ScIrPtRh (P6̄m2) / ML-r2SCAN meta-GGA / bulk elastic modulus 233 GPa
amorphous Ge₀.₆₈Te₀.₁₇Se₀.₀₈Ga₀.₀₇ / ML-r2SCAN+rVV10 (remark: a learned potential made the glass) / formation energy per atom 0.07 eV atom⁻¹
In₃Al₅O₁₂ (P2₁/m) / ML-r2SCAN meta-GGA / estimated bandgap energy 3.22 eV
Nb₂WV₂ (Pnna) / ML-r2SCAN meta-GGA / bulk elastic modulus 190 GPa
R-3m NaYS2(0001) on P4/mbm RbAlF4(001) / ML-r2SCAN+rVV10 (remark: this method failed a lab check) / W_sep 0.71 J/m2
Ca₆IrSb₂ (P6̄2m) / ML-r2SCAN+rVV10 / Drude plasma energy ħΩ_p 1.42 eV
NaMg₁₄Sn₁₄As₈P₂₁ (R3c) / ML-r2SCAN meta-GGA / high-frequency dielectric constant 9.1
potassium auride (Fm3̄m) / ML-r2SCANh / low-frequency dielectric constant 6.19
amorphous Zr₀.₃₉Te₀.₂₇Pb₀.₁₈Bi₀.₁₆O₁.₇₄ / ML-r2SCAN+rVV10 (remark: a learned potential made the glass) / formation energy per atom -2.24 eV atom⁻¹
amorphous Bi₀.₅₃Ga₀.₄₇O₁.₅ / ML-r2SCAN meta-GGA (remark: a learned potential made the glass) / static relative permittivity 19.3
film of PTaO₅ on GaN / ML-r2SCAN with hybrid band edges (remark: a learned potential made the glass; this method failed a lab check) / CBO (insulator relative to the semiconductor) 2.06 eV
SrSnO₃(010)/TaB₂(0001) / ML-r2SCAN+rVV10 (remark: this method failed a lab check) / W_sep 3.78 J/m2
TiNbFe2Ge2C (Cm) / ML-r2SCAN meta-GGA / Drude plasma energy ħΩ_p 2.02 eV
α-In₂Se₃ monolayer (octahedral In down) on a Ti₃C₂Cl₂ electrode / ML-r2SCAN+rVV10 with HSE06 band edges (remark: this method failed a lab check) / n-type Schottky barrier height -0.19 eV
GdVO₄(110)/cubic GeTe(110), fit 2 / ML-r2SCAN+rVV10 (remark: this method failed a lab check) / W_sep 0.42 J/m2
Tl₅Nb₂S₄Cl₉ (Immm) / ML-HSE06 hybrid DFT / estimated bandgap energy 2.39 eV